Formula	Method	Remark	n-SBH [eV]
Fm-3m ThN(111) on Pnma SrCaGe(001)	ML-r2SCAN+rVV10 with HSE06 band edges	this method failed a lab check	0.49
cubic Ta3Al2C(110)/monoclinic HfZrO4(001) [ferroelectric hafnia (100)] Schottky contact	ML-r2SCAN+rVV10 with HSE06 band edges	this method failed a lab check	1.33
hexagonal Hf2S(0001)/orthorhombic SrHfO3(010) Schottky contact, coincidence cell 2	ML-r2SCAN+rVV10 with HSE06 band edges	this method failed a lab check	1.24
orthorhombic NiSi(001)/tetragonal CuPN2(101) Schottky contact	ML-r2SCAN+rVV10 with HSE06 band edges	this method failed a lab check	1.97
orthorhombic Ru2Si(001)/cubic KH(110) Schottky contact	ML-r2SCAN+rVV10 with HSE06 band edges	this method failed a lab check	0.97
P4/mbm Hf3Si2(100) on I-42d CuInSe2(110), fit 2	ML-r2SCAN+rVV10 with HSE06 band edges	this method failed a lab check	-0.05
Fm-3m Ir(111) on R-3m LaSb5O12(10-14), fit 2	ML-r2SCAN+rVV10 with HSE06 band edges	this method failed a lab check	2.02
Pm-3m BaMoO3(100) on P42/mnm TiO2(110)	ML-r2SCAN+rVV10 with HSE06 band edges	this method failed a lab check	0.45
cubic Co2MnSi(111)/tetragonal CdSnP2(110) Schottky contact	ML-r2SCAN+rVV10 with HSE06 band edges	this method failed a lab check	0.31
orthorhombic Ni3B(010)/trigonal GeO2(10-10) Schottky contact, coincidence cell 2	ML-r2SCAN+rVV10 with HSE06 band edges	this method failed a lab check	1.60
Fm-3m La(111) on P-31m CdAs2O6(10-12)	ML-r2SCAN+rVV10 with HSE06 band edges	this method failed a lab check	-0.07
cubic Pd(100)/hexagonal Si3N4(10-10) Schottky contact	ML-r2SCAN+rVV10 with HSE06 band edges	this method failed a lab check	4.18
tetragonal ZrAl3(101)/cubic BaTe(100) Schottky contact	ML-r2SCAN+rVV10 with HSE06 band edges	this method failed a lab check	0.41
cubic V3Si(110)/orthorhombic Sr3SiO(100) Schottky contact	ML-r2SCAN+rVV10 with HSE06 band edges	this method failed a lab check	0.50
hexagonal NbSe2(0001)/orthorhombic ScAlO3(110) Schottky contact	ML-r2SCAN+rVV10 with HSE06 band edges	this method failed a lab check	4.71
cubic Ta(100)/cubic Sr3BiN(110) Schottky contact	ML-r2SCAN+rVV10 with HSE06 band edges	this method failed a lab check	0.13
trigonal PtSe2(0001)/orthorhombic ZrGeTe4(010) Schottky contact	ML-r2SCAN+rVV10 with HSE06 band edges	this method failed a lab check	0.57
cubic Rh(100)/orthorhombic ZnSiN2(100) Schottky contact	ML-r2SCAN+rVV10 with HSE06 band edges	this method failed a lab check	2.67
P63/mmc Nb4AlC3(0001) on I-42d SiO2(110)	ML-r2SCAN+rVV10 with HSE06 band edges	this method failed a lab check	2.73
Fm-3m Co2MnSi(110) on I4/mmm SrO2(001)	ML-r2SCAN+rVV10 with HSE06 band edges	this method failed a lab check	3.57
cubic CoSi2(110)/orthorhombic TcP3(100) Schottky contact	ML-r2SCAN+rVV10 with HSE06 band edges	this method failed a lab check	0.24
Fm-3m LaMg3(111) on I4/mcm KInTe2(100)	ML-r2SCAN+rVV10 with HSE06 band edges	this method failed a lab check	-0.01
tetragonal TiAl(001)/tetragonal AgGaS2(101) Schottky contact	ML-r2SCAN+rVV10 with HSE06 band edges	this method failed a lab check	0.63
tetragonal NbP(001)/monoclinic La2SiO5(010) Schottky contact	ML-r2SCAN+rVV10 with HSE06 band edges	this method failed a lab check	1.92